Surrogate-model predictions

Within surrogate HSE06 hybrid DFT, P on S's site next to interstitial Cu in 2H-MoS2 (P63/mmc) is found to have an E_bind (> 0 is attractive) for P_S⁻ + Cu_i⁺ → (P_S–Cu_i)⁰ of 0.82 eV.

A Ta–Zn defect pair (Ta_Y–Zn_Y) in cubic Y2O3 (No. 206) was studied in ML-HSE06 hybrid DFT, where its E_bind (> 0 is attractive) for neutral defects equals 4.43 eV.